Rough figures, taken from calculations and perturbed at random

## monoclinic hafnia, pair made of a tin atom occupying a hafnium lattice site and a vacant hafnium site
approximate DFT-HSE06 results
remark: some electrons of Sn_Hf–v_Hf(-6) may be the host's own; Sn_Hf–v_Hf(-6) may not be converged; Sn_Hf–v_Hf can rearrange into a lower defect; the host may rearrange around Sn_Hf–v_Hf(-6); v_Hf(-4) may not be converged
binding energy (positive if they attract) (Sn_Hf(-2) + v_Hf(-4) → Sn_Hf–v_Hf(-6)): -0.58 eV